Compound & Functional & Unrelaxed W_sep [J/m2] \\
\hline
monolayer WS2 on Mg(10-10) & ML-r²SCAN+rVV10 & 0.50 \\
single-layer BiOI on an AuIn2(111) electrode & ML-r²SCAN+rVV10 & 0.30 \\
single-layer PbI2 on a Ru(0001) electrode & ML-r²SCAN+rVV10 & 0.71 \\
single-layer BiOCl on a VN(100) electrode & ML-r²SCAN+rVV10 & 0.42 \\
single-layer WSSe (Se side down) on an Ir(100) electrode & ML-r²SCAN+rVV10 & 1.41 \\
single-layer MoS2 on a W(110) electrode & ML-r²SCAN+rVV10 & 1.91 \\
single-layer phosphorene on a Cd(0001) electrode & ML-r²SCAN+rVV10 & 0.54 \\
single-layer PbI2 on a Pt(110) electrode & ML-r²SCAN+rVV10 & 1.36 \\
monolayer HfS2 on As(01-12) & ML-r²SCAN+rVV10 & 0.34 \\
single-layer ZrSe2 on an Os(0001) electrode & ML-r²SCAN+rVV10 & 1.47 \\
single-layer PtTe2 on an Os(0001) electrode & ML-r²SCAN+rVV10 & 1.83 \\
monolayer MoSSe (Se side down) on Mg(0001) & ML-r²SCAN+rVV10 & 0.49 \\
single-layer PtS2 on a Fe(100) electrode & ML-r²SCAN+rVV10 & 3.29 \\
single-layer h-BN on a TiN(110) electrode & ML-r²SCAN+rVV10 & 0.73 \\
monolayer WSSe (S side down) on Os(0001) & ML-r²SCAN+rVV10 & 1.36 \\
single-layer PtTe2 on a Pb(100) electrode & ML-r²SCAN+rVV10 & 0.49 \\
single-layer PtTe2 on a TaC(100) electrode & ML-r²SCAN+rVV10 & 0.96 \\
single-layer ZrNCl on a Nb(110) electrode & ML-r²SCAN+rVV10 & 0.78 \\
monolayer GeS on RuO2(110) & ML-r²SCAN+rVV10 & 2.06 \\
single-layer SnO on an In(101) electrode & ML-r²SCAN+rVV10 & 0.37 \\
single-layer ZrSe3 on a NiTe2 electrode & ML-r²SCAN+rVV10 & 0.35 \\
monolayer PdSe2 on Cu(111) & ML-r²SCAN+rVV10 & 1.87 \\
single-layer SnSe on a HfTe2 electrode & ML-r²SCAN+rVV10 & 0.33 \\
monolayer PtS2 on RhTe2 & ML-r²SCAN+rVV10 & 0.34 \\
single-layer WSSe (Se side down) on a Cu3Au(111) electrode & ML-r²SCAN+rVV10 & 0.65 \\
single-layer PtSe2 on a TiN(100) electrode & ML-r²SCAN+rVV10 & 1.02 \\
monolayer α-In2Se3 (octahedral In down) on Zn(10-10) & ML-r²SCAN+rVV10 & 0.52 \\
monolayer PbI2 on PtTe & ML-r²SCAN+rVV10 & 0.22 \\
single-layer PtS2 on an Al(100) electrode & ML-r²SCAN+rVV10 & 0.82 \\
monolayer HfS2 on Ag(110) & ML-r²SCAN+rVV10 & 0.82 \\
monolayer GaS on HfSiS & ML-r²SCAN+rVV10 & 0.25 \\
monolayer ZrS3 on TiSe2 & ML-r²SCAN+rVV10 & 0.28 \\